Learned estimates of DFT results for materials that may not exist (not first-principles results):

When a film of YIr on Ga2AsP(110) is calculated with ML-r2SCAN with HSE06 band edges (remark: this method failed a lab check), the n-type barrier height is 0.9 eV.